A fitted model's guesses.

At the ML-DD-r2SCANH with spin-orbit coupling level, PdBaTeO6 (P312) shows a predicted band-gap energy of 4.2 eV.